ML-r2SCAN predicts that a C3O4(1 1 0) slab (Cmmm) has a surface energy of 0.05 J/m^2. ML-r2SCAN+rVV10 with HSE06 band edges gives Sr3GaN3(0001) covered by Sr2ZnN2(001) a valence band step from the substrate to the film of 0.69 eV. ML-r2SCAN, quasi-harmonic to first order gives HfTi2N3 (Immm) a r2SCAN-calculated average linear thermal expansivity at T = 300 K of 7.4 ppm/°C. ML-r2SCAN+rVV10 gives Fm-3m ScSb(100) on Ia-3 Lu2O3(110) (remark: this method failed a lab check) a work per unit area to separate the interface into two free surfaces of 0.96 J/m^2. an ML model of a dielectric-dependent hybrid with spin–orbit coupling predicts that a β-(Al0.625Ga0.375)2O3/β-Al0.5In0.5GaO3 heterostructure (substrate: β-Al0.5In0.25Ga1.25O3(−201)) (remark: this method failed a lab check) has a conduction band step from the first layer to the second layer of -0.87 eV. ML-r2SCAN predicts that a CaRuP(1 1 2) slab (P4/nmm) has a work function φ of 3.40 eV. ML-HSE06 gives ZnAl2SnO6 (P1) an electronic dielectric constant of 3.50. ML-r2SCAN predicts that the (11-20) surface of Ni5Mg (P63/mcm) has a work function φ of 4.24 eV. ML-r2SCAN predicts that Ba3ZrTi2Ag6F24 (C2/c) has an estimated E_g of 2.18 eV. ML-HSE06+D3 predicts that HgNbO3 (R-3) has a formation energy of -2.02 eV atom⁻¹. ML-r2SCAN+rVV10 with HSE06 band edges gives Al on the Ti site (AlTi) in TiP3N6 (C2/c) (remark: further charges may be stable) an E(+1/0) - E_VBM of 0.37 eV. ML-r2SCAN predicts that a dilute solid solution of silicon in titanium (I-43m) has a ΔH_sol (elemental solute reference) of -1.49 eV. ML-r2SCAN gives a HfNb4Mo(10-10) slab (P-3m1) a surface energy of 2.36 J/m^2. ML-r2SCAN+rVV10 predicts that Mg13Se7S6 (R-3) (temperature: 300) has a direction-averaged phonon thermal conductivity of the isotopically pure crystal at 300 K from the Boltzmann transport equation with r2SCAN of 3.3 W/(m·K). ML-r2SCAN gives Ni3Pt14Rh3Au6 (P-3m1) a formation energy of -0.02 eV atom⁻¹. ML-r2SCAN+rVV10 with HSE06 band edges gives an Au(001)/rhombohedral oxyfluoride-type YOF(0001) stack an E_c − E_F at the interface of 3.90 eV.